Machine-learning estimates, not calculations

[ML-predicted r2SCAN+rVV10] cubic CoSi₂(110) grown on hexagonal InN(101̄0) (remark: this method failed a lab check: work of separation): W_sep = 2.23 J/m²